Surrogate-model predictions

Calculations on lanthanum (001) bonded to magnesium tungstate (010) with ML-estimated r2SCAN+rVV10 (remark: this method failed a lab check: a work of adhesion's change between two substrates) yield a W_sep of 1.39 J m⁻².
With ML-estimated r2SCAN+rVV10, we obtain for the cubic ruthenium disulfide (100)/cubic sodium chloride (100) interface a W_sep of 0.57 J m⁻².
With ML-estimated r2SCAN+rVV10, we obtain for the rhombohedral Bi4Se3 (0001)/C15 YPt2 (111) interface a W_sep of 2.48 J m⁻².
Calculations on the α2-Ti3Al (10-10)/tetragonal barium molybdate (101) interface with ML-estimated r2SCAN+rVV10 (remark: this method failed a lab check: work of separation) yield a W_sep of 2.06 J m⁻².
Calculations on the tetragonal copper gallium diselenide (101)/zinc-blende beryllium telluride (110) interface with ML-estimated r2SCAN+rVV10 yield a W_sep of 0.33 J m⁻².
With ML-estimated r2SCAN+rVV10, we obtain for rhenium (0001) bonded to tungsten dioxide (111) (remark: this method has passed no lab check, and failed one on pairs that react) a W_sep of 2.82 J m⁻².
With ML-estimated r2SCAN+rVV10, we obtain for the CsCl-type NdCd (111)/indium monoselenide (0001) (P-6m2) interface (remark: this method failed a lab check: work of separation) a W_sep of 1.74 J m⁻².
Calculations on the orthorhombic SRO (010)/PbFCl-type lanthanum fluorosulfide (101) interface with ML-estimated r2SCAN+rVV10 (remark: this method failed a lab check: work of separation) yield a W_sep of 1.55 J m⁻².
With ML-estimated r2SCAN+rVV10, we obtain for the tetragonal MnIr (110)/trigonal tin disulfide (0001) interface (remark: this method failed a lab check: work of separation) a W_sep of 2.47 J m⁻².
With ML-estimated r2SCAN+rVV10, we obtain for I4/mmm Pt2Si(112) on Pm-3m Pd3Sn(100) a W_sep of 3.33 J m⁻².
Calculations on the tetragonal cobalt distannide (101)/cubic TmAu (110) interface with ML-estimated r2SCAN+rVV10 yield a W_sep of 2.1 J m⁻².
Calculations on the rhombohedral cesium dichloroiodide (10-11)/hexagonal lead iodide (0001) interface with ML-estimated r2SCAN+rVV10 yield a W_sep of 0.18 J m⁻².